# A fitted model's guesses for known or invented materials

ML-r2SCAN+U+rVV10 run on potassium rubidium molybdenum chloride (K2Rb3Mo3Cl15) [C2/m] finished: hole density of states mass = 5.5 m_e
ML-r2SCAN meta-GGA run on Mg4Ti4GeSi3O20 [P1] finished: hole density of states mass = 8.8 m_e
ML-r2SCAN meta-GGA run on K2Ca(SeO4)2 [R-3m] finished: hole density of states mass = 9.3 m_e
ML-r2SCAN+rVV10 run on Cs3NpO2Br4 [C2/c] finished: hole density of states mass = 19.9 m_e
ML-r2SCAN+rVV10 run on potassium scandium magnesium sulfide (KScMgS3) [Cmcm] finished: hole density of states mass = 2.09 m_e
ML-r2SCAN+rVV10 run on silver strontium hafnium telluride (Ag2SrHfTe4) [P2/m] finished: hole density of states mass = 0.43 m_e
ML-r2SCAN+U run on BaMnTeO6 [P312] finished: hole density of states mass = 12.1 m_e
ML-r2SCAN+rVV10 run on CaMg(O2)2 [P21/c] finished: hole density of states mass = 4.9 m_e
ML-r2SCAN meta-GGA run on type K Eu2Si2O7 finished: hole density of states mass = 6.4 m_e
ML-r2SCAN+rVV10 run on lithium bismuth yttrium telluride (Li2BiYTe4) [P2/m] finished: hole density of states mass = 0.96 m_e
ML-r2SCAN+U run on manganese gallium oxide (MnGa2O4) [Cmmm] finished: hole density of states mass = 5.1 m_e
ML-r2SCAN+U run on C2H18MnN2O12S2 [P-1] finished: hole density of states mass = 12.8 m_e